Surrogate-model predictions

Task: estimate the estimated hybrid DFT (HSE06) result for an O–Si defect pair (O(Ge)–Si(Ge)) in diamond-cubic Ge (remark: shallow levels aren't counted).
Answer: (0/1+) charge transition level below the CBM 0.53 eV

Task: estimate the ML-hybrid DFT (HSE06) result for an O–Li defect pair (O(As)–Li(i)) in cubic GaAs.
Answer: binding energy for O(As)^{1-} + Li(i)^{1+} ⇌ (O(As)-Li(i))^{0} (positive means attraction) 0.89 eV

Task: estimate the ML-estimated hybrid DFT (HSE06) result for C on O's site next to Ge on Y's site in cubic Y2O3 (Ia-3) (remark: shallow levels aren't counted).
Answer: (5+/7+) charge transition level above the VBM 1.35 eV

Q: What does ML-predicted hybrid DFT (HSE06) give for interstitial As (As(i)) diffusion in monoclinic HfO2 (P21/c) (1+ charge state)?
A: The migration barrier is 2.8 eV.

Task: estimate the ML-hybrid DFT (HSE06) result for a Mg–Sb defect pair (Mg(Ge)–Sb(Ge)) in rutile GeO2 (P42/mnm) (remark: shallow levels aren't counted).
Answer: (1−/0) charge transition level above the VBM 0.83 eV

Task: estimate the ML-hybrid DFT (HSE06) result for an Al–Fe defect pair (Al(Ga)–Fe(Ga)) in β-Ga2O3.
Answer: binding energy for Fermi level at the host's own trapped hole's level (positive means attraction) 0.03 eV

Task: estimate the estimated hybrid DFT (HSE06) result for Na on Al's site next to Si on N's site in wurtzite AlN (P63mc) (remark: shallow levels aren't counted).
Answer: (2−/1−) charge transition level above the VBM 3.45 eV

Task: estimate the ML-predicted hybrid DFT (HSE06) result for a Re–Li defect pair (Re(Si)–Li(i)) in sinoite (Si2N2O) (remark: shallow levels aren't counted).
Answer: (0/1+) charge transition level above the VBM 3.47 eV

Q: What does ML-hybrid DFT (HSE06) give for Au on Si's site next to Be on Si's site in diamond cubic Si (Fd-3m)?
A: The binding energy for Au(Si)^{1+} + Be(Si)^{2-} + h⁺ ⇌ (Au(Si)-Be(Si))^{0} (positive means attraction) is 1.66 eV.

Task: estimate the surrogate hybrid DFT (HSE06) result for Be on Si's site next to Hf on Si's site in β-Si3N4 (P63/m) (remark: shallow levels aren't counted).
Answer: (2−/1−) charge transition level above the VBM 1.54 eV

Q: What does ML-predicted hybrid DFT (HSE06) give for interstitial Sn (Sn(i)) diffusion in bulk 2H-WSe2 (P63/mmc) (2+ charge state)?
A: The migration barrier is 1.57 eV.

Task: estimate the ML-predicted hybrid DFT (HSE06) result for interstitial Ru (Ru(i)) diffusion in zinc-blende BAs (F-43m) (neutral charge state).
Answer: migration barrier 1.85 eV

Task: estimate the ML-predicted hybrid DFT (HSE06) result for Ga on Al's site next to La on Al's site in α-Al2O3 (R-3c) (remark: shallow levels aren't counted).
Answer: (1+/2+) charge transition level above the VBM 0.35 eV

Task: estimate the surrogate hybrid DFT (HSE06) result for the Ta–vacancy pair moving on the Cd sublattice in zinc-blende CdTe (F-43m) (neutral charge state).
Answer: migration barrier 1.51 eV

Q: What does estimated hybrid DFT (HSE06) give for a Cu–Mn defect pair (Cu(Zn)–Mn(i)) in zincite (ZnO) (remark: shallow levels aren't counted)?
A: The (0/1+) charge transition level above the VBM is 1.96 eV.

Q: What does estimated hybrid DFT (HSE06) give for Ga on Hf's site next to La on Hf's site in HfZrO4 (Pc) (an ordered alloy) (remark: shallow levels aren't counted)?
A: The (0/1+) charge transition level above the VBM is 0.64 eV.

Q: What does ML-estimated hybrid DFT (HSE06) give for a Ga–Ta defect pair (Ga(P)–Ta(In)) in zinc-blende InP (F-43m)?
A: The binding energy for Ga(P)^{0} + Ta(In)^{2+} ⇌ (Ga(P)-Ta(In))^{2+} (positive means attraction) is 0.63 eV.

Task: estimate the ML-predicted hybrid DFT (HSE06) result for a Ta–Te defect pair (Ta(Sn)–Te(O)) in tetragonal rutile SnO2 (remark: shallow levels aren't counted).
Answer: (1+/3+) charge transition level above the VBM 0.91 eV

Q: What does ML-estimated hybrid DFT (HSE06) give for a B–Ta defect pair (B(Ti)–Ta(Ti)) in rutile TiO2?
A: The binding energy for Fermi level in the middle of the gap (positive means attraction) is 0.16 eV.

Task: estimate the ML-hybrid DFT (HSE06) result for a Si–Zn defect pair (Si(O)–Zn(Si)) in α-quartz SiO2 (remark: shallow levels aren't counted).
Answer: (1+/2+) charge transition level above the VBM 2.45 eV

Q: What does estimated hybrid DFT (HSE06) give for a C–vacancy defect pair (C(O)–V(Hf)) in HfSiO4 (I41/amd)?
A: The binding energy for C(O)^{4+} + V(Hf)^{4-} ⇌ (C(O)-V(Hf))^{0} (positive means attraction) is 6.46 eV.

Q: What does ML-estimated DFT (r2SCAN) give for interstitial Br (Br(i)) diffusion in zinc-blende BN (F-43m) (1- charge state)?
A: The migration barrier is 2.69 eV.

Task: estimate the ML-estimated hybrid DFT (HSE06) result for Mg on Ga's site next to Si on N's site in wurtzite GaN (P63mc).
Answer: binding energy for Mg(Ga)^{1-} + Si(N)^{5+} ⇌ (Mg(Ga)-Si(N))^{4+} (positive means attraction) 3.44 eV

Q: What does ML-predicted hybrid DFT (HSE06) give for a complex of manganese on the carbon site and a copper interstitial in 3C-SiC (remark: shallow levels aren't counted)?
A: The (1−/1+) charge transition level below the CBM is 0.14 eV.